compound, functional, remark, electron injection barrier [eV]
zircon-type ZrSiO4(110) contacted by cubic LaS(100), ML-r²SCAN+rVV10 with HSE06 band edges, this method failed a lab check, 0.95